1. Sr4SiSnO8 (P-1), at 300 K: ML-r²SCAN+U heat capacity weighted anharmonic linewidth percent of frequency 4.27
2. triclinic SSe (P1, No. 1): ML-r²SCAN+rVV10 and r²SCAN largest longitudinal d 39.5 pC/N